We used a machine-learned model to estimate what the named method would give for every value below; these are not calculations or measurements. Some random noise has been added.

The short answer is that the estimated r2SCAN dopant segregation energy for the Co interstitial at the RhSn2/Si(111) interface (remark: an idealized interface) is -1.6 eV.
The estimated HSE06 prediction for the pair binding strength (energy by which the neutral pair lies below its separate neutral constituents) of the 1NN complex of a single H interstitial with substitutional Ag on the Sc site in Sc2O3 is 4.4 eV.
With the estimated r2SCAN+rVV10 functional, the work of separation (relaxed, with the impurity staying on whichever surface gives the lower energy) for a layer of Ru(0001) on a substrate of YF3(001) (β-YF3 structure) with Cl at an areal density of 8.0 nm^-2 sandwiched between them (remark: this method failed a lab check: a work of adhesion's change between two substrates) works out to about 0.6 J/m².
For the binding energy (drop in energy from two distant neutral defects to one neutral pair) of Ge substituting for Al as a nearest neighbour of a vacant O site in rhombohedral LaAlO3, estimated HSE06 yields 0.8 eV.
In this work, the association energy (energy released on pairing, with all species neutral) for the first-neighbour pair formed by Hf on a host lattice site and an extra Sc atom between lattice sites in Si at the estimated HSE06 level is 1.1 eV.
Within estimated r2SCAN, the relaxed interfacial work of separation for Pd-ended PdCoO2(0001) (delafossite structure) covered first with 2.9e14 P atoms per square centimetre and then with Fe(110) (remark: not checked against measurements) comes to about 4.16 J/m2.
Result for the nearest-neighbour configuration of a single H interstitial and Sb substituting for Ti in anatase TiO2, estimated HSE06 level, defect-pair binding energy (all species neutral, positive for attraction): 0.54 eV.
As for one O atom in an interstitial position in the first coordination shell of Ru substituting for Ga in GaSb (F-43m), the pair binding energy (neutral charge states, negative if unbound) with estimated HSE06 comes out at 0.7 eV.
Based on estimated r2SCAN+rVV10, the relaxed separation work for the Na(110)-on-rock salt-type TaN(001) interface carrying 7.8 B atoms per square nanometre (remark: this method has passed no lab check, and failed one on pairs that react) is estimated at 1.92 J/m2.
For a defect pair in rutile GeO2 with an interstitial Ag atom next to the C interstitial, the pair binding energy (energy of the isolated neutral defects minus that of the neutral pair) expected from estimated HSE06 is 1.63 eV.
If estimated r2SCAN is used for interstitial Pd placed at the amorphous Ti0.6Zn0.4O1.6-on-SiGe(001) interface (remark: an idealized interface; a learned potential made the glass), the resulting segregation energy (energy change on moving the dopant from inside the semiconductor to its most stable interface site) is -0.83 eV.
The entry for the Pd interstitial directly beside one Pt atom in an interstitial position in Ge records the estimated HSE06 binding energy (neutral pair relative to its separate neutral parts, positive if bound) as 1.3 eV.
In the case of ZnTe (F-43m) with a single Li atom replacing Zn sitting right next to W occupying one Zn site, the pair binding energy (neutral charge states, negative if unbound) from estimated HSE06 is about 2.26 eV.
[estimated r2SCAN] The relaxed separation work for the TiN(001)/Mo2C(111) (ζ-Fe2N structure) stack with O at a dose of 2.7e14 cm^-2 between the layers (remark: not checked against measurements) is 1.52 J/m².
As for an extra Ti atom between lattice sites in the first coordination shell of a single Bi atom replacing Ge in Ge, the neutral complex binding energy with estimated HSE06 comes out at 0.36 eV.
If you need the trap binding energy (last interstitial only, all species neutral, positive if trapped) for a vacancy with one Al on neighbouring lattice sites in silicon with a single H interstitial attached, estimated HSE06 gives 2.3 eV.
